Predictions of a model fitted to DFT (not calculations)

crystal; symmetry; method; DOS(EF) [per eV per atom]
Cu1 Si2 Sr1 V1; P1, triclinic; ML-DFT (r2SCAN); 0.311
Hf8 N1 O3 Sb3; R-3m, rhombohedral; ML-DFT (r2SCAN); 0.434
Ag1 Au2 Ge1; P4/mmm, tetragonal; ML-DFT (r2SCAN); 0.301
Al2 Ni7 Sn3; R-3m, rhombohedral; ML-DFT (r2SCAN); 0.529
Ge4 Mn5 Sr6; P3221, trigonal; ML-DFT (r2SCAN); 0.304
C1 Nb2 Sb2; R-3m, rhombohedral; ML-r²SCAN+rVV10; 0.438
Ni2 Pb3 Sc10 Ta6; P-6, hexagonal; ML-DFT (r2SCAN); 0.76
O1 Te6 Ti2; C2/m, monoclinic; ML-r²SCAN+rVV10; 0.314
As1 Cr4 Si2 Sn1; Pmm2, orthorhombic; ML-DFT (r2SCAN); 0.360
Ga1 Hg3 La6 Ni2 Zn10; Cmcm, orthorhombic; ML-DFT (r2SCAN); 0.567
ordered Y2Sn2.5Ge0.5Ru5Au; R-3m, rhombohedral; ML-DFT (r2SCAN); 0.564
Nb3 Sc1 Ta3; P21/m, monoclinic; ML-DFT (r2SCAN); 1.29
La2 Pd3 Si2; C2/m, monoclinic; ML-DFT (r2SCAN); 0.481
Ag2 Cu6 Ga1; P-3m1, trigonal; ML-DFT (r2SCAN); 0.271
ScTa3Mn8; Cm; ML-DFT (r2SCAN); 0.678
Al12 Ge5 Mn2 Pd6; Pmm2, orthorhombic; ML-DFT (r2SCAN); 0.237
C3 Hf2 Zr1; P-3m1, trigonal; ML-DFT (r2SCAN); 0.118
In1 Pd12 Sc3; P4/mmm, tetragonal; ML-DFT (r2SCAN); 0.681
Ag1 Br9 Mn2 Tl3; P-3m1, trigonal; ML-r²SCAN+U+rVV10; 0.151
Bi1 Sr4 Te7; Cm, monoclinic; ML-r²SCAN+rVV10; 0.161
B7 Co4 Ta3; Cmcm, orthorhombic; ML-DFT (r2SCAN); 0.367
Ni3GePt; Amm2; ML-DFT (r2SCAN); 0.76
BiAlSe; Imm2; ML-r²SCAN+rVV10; 0.130
Hf1 N3 Tm2; Immm, orthorhombic; ML-DFT (r2SCAN); 0.172
Ca3AlGa3Sn2; P-62m; ML-DFT (r2SCAN); 0.315
Co7 Mg3 Y6 Zr5; P-1, triclinic; ML-DFT (r2SCAN); 0.74
Au15 Ba4 La16 Zn5; P4/mmm, tetragonal; ML-DFT (r2SCAN); 0.82
Ba1 Ni6 Ti1; P4/mmm, tetragonal; ML-DFT (r2SCAN); 0.643
Cu4 Ga1 Sn1; C2/m, monoclinic; ML-DFT (r2SCAN); 0.260
Er6 Pb2 S6 Sb1; I4/mmm, tetragonal; ML-r²SCAN+rVV10; 0.217
Ga1 Nb2 Sc1; P4/mmm, tetragonal; ML-DFT (r2SCAN); 0.661
Sc2CoSn2; C2/m; ML-DFT (r2SCAN); 0.477